| Compound | Space group | Case | Method | Remark | Result |
|---|---|---|---|---|---|
| tetragonal La₂Pd₂O₅(100) deposited on TiO₂(110) [P4₂/mnm], lattice match 2 | - | - | ML-r2SCAN+rVV10 with HSE06 band edges | - | valence-band edge of La₂Pd₂O₅ above that of TiO₂ 1.23 eV |
| orthorhombic GaAu₃BaS₄ | #52 | (1 0 1)-oriented surface | ML-DFT (r2SCAN) | - | ionisation energy 5.27 eV |
| monolayer HfS2 on Ni(100) | - | - | ML-r2SCAN+rVV10 | - | work of separation without relaxation 1.76 J m⁻² |
| monoclinic GaRbTe₂ | #15 | - | ML-r2SCAN+rVV10 | - | effective mass of holes 1.00 mₑ |
| monoclinic CoB₂O₄ | #15 | - | ML-r2SCAN+U | without LO-TO splitting | highest phonon wavenumber at q = 0 (without LO–TO splitting) 1132 1/cm |
| ScSi/In₂AsP(110) | - | - | ML-DFT (r2SCAN) | - | interfacial energy γ -0.22 J m⁻² |
| α-Ta(100)/tetragonal PbF₄(001) contact | - | - | ML-r2SCAN+rVV10 with HSE06 band edges | this method failed a lab check | Ec − EF at the interface -0.07 eV |
| KCaCdAgO3 | I4/mmm | interstitial Ag | ML-hybrid DFT (HSE06) | further charges may be stable | acceptor ionization energy (0/−1) 2.06 eV |
| amorphous Sn₀.₆₃In₀.₂₅Ga₀.₁₂O₁.₈₁ | - | - | ML-r2SCAN+rVV10 | a learned potential made the glass | Young's modulus 124 GPa |
| monoclinic C₁₃F₁₈BrClO₃ | #4 | - | ML-hybrid DFT (HSE06) | - | estimated VBM–CBM gap 5.30 eV |
| monoclinic Lu₃GdS₆ | #11 | (1 1 -2)-oriented surface | ML-r2SCAN+rVV10 | - | surface energy 0.89 J m⁻² |
| GaAs/ZnS₀.₅Se₀.₅ heterojunction, (001) orientation, at the in-plane lattice constant of InP | - | - | ML-HSE06 with spin–orbit coupling | this method failed a lab check | valence-band edge of GaAs above that of ZnS₀.₅Se₀.₅ 0.97 eV |